Machine-learning estimates, not calculations

ML-r²SCAN+rVV10 run on orthorhombic Sc2Se3 (001)/cubic GaP (110) interface finished: work of separation per unit area = 1.2 J m-2
ML-r²SCAN+rVV10 run on hexagonal Mg (10-10)/tetragonal Cu2ZnSnS4 (100) interface (remark: this method failed a lab check: work of separation) finished: work of separation per unit area = 1.4 J m-2
ML-r²SCAN+rVV10 run on Co (0001) on Mo-terminated Mo3Si (110) (remark: this method has passed no lab check, and failed one on pairs that react) finished: interface separation energy = 4.4 J m-2
ML-r²SCAN+rVV10 run on I4/m Ti4O5(100) on Fm-3m Xe(100) (remark: this method failed a lab check: work of separation) finished: work of separation per unit area = 0.3 J m-2